crystal	symmetry	system	method	remark	result
Ti₃Ni₂ (2L)	-	-	ML-r²SCAN+rVV10	this method failed a lab check	work of separation 0.39 J/m²
Cs₂Mg₉BiSb₇ (cesium magnesium bismuth antimonide)	No. 14	Sbᵢ defect	ML-r²SCAN+rVV10 with HSE06 band edges	further charges may be stable	transition level above valence band (+1/0) 0.4 eV